- AlTaP2O12Se (Cc): ML-r2SCAN meta-GGA (remark: without LO-TO splitting) highest phonon wavenumber at q = 0 (without LO–TO splitting) 1237 cm^-1